Provenance: each value below was estimated by a machine-learned model emulating the named method, and none was calculated or measured. Some random noise has been added.

In the estimated HSE description of the (Al(Ge) + F(i)) complex in zinc blende SiGe (ordered alloy structure), the complex binding energy (> 0 is attractive) for neutral pair from neutral constituents is 1.2 eV.
Question: For one Ta atom in an interstitial position trapped by the Zn4V cluster in diamond cubic Si, what is the interstitial trapping energy (energy before capture minus energy after, neutral charge states throughout) in estimated HSE? Answer: about 1.73 eV.
Based on estimated r2SCAN+rVV10, the relaxed interfacial work of separation for Ni(111) on ilmenite-structured ZnTiO3(0001) with Cr at 4.5 atoms per nm² where the two meet (remark: this method failed a lab check: a work of adhesion's change between two substrates) is estimated at about 2.68 J m-2.
Estimated HSE | cobalt incorporated on the silicon sublattice adjacent to a tungsten interstitial defect in zinc blende SiGe (an ordered alloy) | association energy for neutral pair from neutral constituents (positive if bound) | about 2.5 eV
The estimated HSE prediction for the binding energy (positive if they attract) (between neutral defects) of a Sr-vacancy complex in diamond-cubic germanium (Fd$\bar{3}$m) is about 2.8 eV.
The estimated r²SCAN value of the interface segregation energy (lowest-energy interface site minus semiconductor bulk site) for an extra Li atom between lattice sites sitting between the LaSi2 film and the Ge(001) surface (remark: an idealized interface) is about -0.50 eV.
Going by estimated r²SCAN, the work of separation (relaxed, with the impurity staying on whichever surface gives the lower energy) for Os(0001) on TiSi2(010) (C54 type) with N at an areal density of 11.1 nm^-2 where the two meet (remark: not checked against measurements) should be about 1.9 J m-2.
Estimated r²SCAN dopant segregation energy for Al at an interstitial site placed at the Ni5Ga3 (relaxed from COD 1523251)-on-Si(111) interface (remark: an idealized interface): about -2.6 eV.
Note on W on Zn's site next to interstitial vanadium in zinc-blende ZnS (F-43m): association energy (positive = bound) for neutral defects with estimated HSE is 2.90 eV.
Question: For a complex of Zn substituting for B and Hf substituting for B in c-BN, what is the binding energy (positive if they attract) (between neutral defects) in estimated HSE? Answer: 4.1 eV.
If estimated HSE is used for one Ru atom in an interstitial position added to a monovacancy with one N substituted in its first shell in α-germanium, the resulting interstitial trapping energy (energy before capture minus energy after, neutral charge states throughout) is 3.6 eV.
In the estimated r²SCAN description of interstitial Ti at the interface between PdIn (CsCl type) and Ge(001) (remark: an idealized interface), the segregation energy (best interface site versus semiconductor bulk, negative values favour pile-up) is about -1.7 eV.
For reference, the estimated r²SCAN relaxed work of adhesion for the Tl(0001)/B-terminated CuAl2-structured W2B(001) interface after the addition of O at 1.17 monolayer coverage (remark: not checked against measurements) is 0.68 J m-2.
